Surrogate-model predictions

{"formula": "beta-Ga2O3", "sg": "C2/m", "case": "Sn on Ga's site next to interstitial Na", "xc": "ML-hybrid DFT (HSE06)", "remark": "shallow levels aren't counted", "(0/+2) level relative to the valence band maximum [eV]": 4.13}
{"formula": "monoclinic HfO2", "sg": "P21/c", "case": "N on O's site next to Sn on Hf's site", "xc": "surrogate hybrid DFT (HSE06)", "remark": "shallow levels aren't counted", "(+2/+3) level relative to the valence band maximum [eV]": 1.4}
{"formula": "bixbyite Sc2O3", "case": "substitutional C impurity at the Sc site next to a substitutional Lu impurity at the Sc site (CSc–LuSc)", "xc": "surrogate hybrid DFT (HSE06)", "remark": "shallow levels aren't counted", "(+1/+2) level relative to the valence band maximum [eV]": 0.63}
{"formula": "Si", "case": "substitutional Pd atom next to a Si vacancy (PdSi–VSi)", "xc": "surrogate hybrid DFT (HSE06)", "remark": "shallow levels aren't counted", "(−2/−1) level relative to the valence band maximum [eV]": 0.82}
{"formula": "3C-SiC", "sg": "F-43m, No. 216", "case": "substitutional Be impurity at the Si site next to H at an interstitial site (Be_Si–H_i)", "xc": "ML-estimated hybrid DFT (HSE06)", "remark": "shallow levels aren't counted", "acceptor ionization energy (−1/0) [eV]": 0.45}
{"formula": "h-BN", "sg": "P63/mmc", "case": "Ba on B's site next to La on B's site", "xc": "ML-predicted hybrid DFT (HSE06)", "remark": "shallow levels aren't counted", "acceptor ionization energy (−1/0) [eV]": 2.84}
{"formula": "ZnO", "case": "substitutional Fe impurity at the Zn site next to Ni at an interstitial site (Fe_Zn–Ni_i)", "xc": "ML-hybrid DFT (HSE06)", "remark": "shallow levels aren't counted", "(+2/+3) level relative to the valence band maximum [eV]": 0.12}
{"formula": "AlN", "case": "substitutional C impurity at the N site next to Ni at an interstitial site (C_N–Ni_i)", "xc": "ML-predicted hybrid DFT (HSE06)", "remark": "shallow levels aren't counted", "acceptor ionization energy (−1/0) [eV]": 3.51}
{"formula": "beta-Si3N4", "case": "substitutional C impurity at the Si site next to a substitutional Y impurity at the Si site (CSi–YSi)", "xc": "estimated hybrid DFT (HSE06)", "remark": "shallow levels aren't counted", "(−2/−1) level relative to the valence band maximum [eV]": 4.5}
{"formula": "monoclinic ZrO2", "case": "substitutional Ba impurity at the Zr site next to a substitutional N impurity at the O site (BaZr–NO)", "xc": "ML-hybrid DFT (HSE06)", "remark": "shallow levels aren't counted", "(+2/+3) level relative to the valence band maximum [eV]": 1.51}
{"formula": "cubic In2O3", "case": "substitutional C impurity at the O site next to a substitutional S impurity at the O site (CO–SO)", "xc": "surrogate hybrid DFT (HSE06)", "remark": "shallow levels aren't counted", "(+4/+6) level relative to the valence band maximum [eV]": 1.19}
{"formula": "alpha-Al2O3", "case": "substitutional Ge impurity at the Al site next to a substitutional Sn impurity at the Al site (GeAl–SnAl)", "xc": "ML-estimated hybrid DFT (HSE06)", "remark": "shallow levels aren't counted", "(0/+2) level relative to the valence band maximum [eV]": 4.99}
{"formula": "rhombohedral LaAlO3", "sg": "R-3c", "case": "I on O's site next to Zr on La's site", "xc": "surrogate hybrid DFT (HSE06)", "remark": "shallow levels aren't counted", "(+1/+2) level relative to the valence band maximum [eV]": 4.57}
{"formula": "ordered Hf0.5Zr0.5O2", "sg": "Pc, No. 7", "case": "substitutional B impurity at the Hf site next to a substitutional Lu impurity at the Zr site (BHf–LuZr), alloy in an ordered configuration", "xc": "ML-predicted hybrid DFT (HSE06)", "remark": "shallow levels aren't counted", "(−2/0) level relative to the valence band maximum [eV]": 1.42}
{"formula": "MgO", "case": "substitutional Br impurity at the O site next to a substitutional P impurity at the Mg site (BrO–PMg)", "xc": "surrogate hybrid DFT (HSE06)", "remark": "shallow levels aren't counted", "(0/+2) level relative to the valence band maximum [eV]": 4.62}
{"formula": "zinc-blende GaAs", "sg": "F-43m", "case": "F on As's site next to interstitial Cl", "xc": "surrogate hybrid DFT (HSE06)", "remark": "shallow levels aren't counted", "(−1/+1) level relative to the valence band maximum [eV]": 1.11}
{"formula": "C", "sg": "Fd-3m", "case": "Si on C's site next to interstitial Li", "xc": "ML-hybrid DFT (HSE06)", "remark": "shallow levels aren't counted", "(0/+1) level relative to the valence band maximum [eV]": 4.32}
{"formula": "alpha-quartz SiO2", "sg": "P3221", "case": "Al on Si's site next to Ga on O's site", "xc": "ML-estimated hybrid DFT (HSE06)", "remark": "shallow levels aren't counted", "acceptor ionization energy (−1/0) [eV]": 5.06}
{"formula": "molybdenite (MoS2)", "sg": "P63/mmc, No. 194", "case": "substitutional Hf impurity at the Mo site next to a substitutional Ti impurity at the Mo site (HfMo–TiMo)", "xc": "ML-estimated hybrid DFT (HSE06)", "remark": "shallow levels aren't counted", "acceptor ionization energy (−1/0) [eV]": 0.04}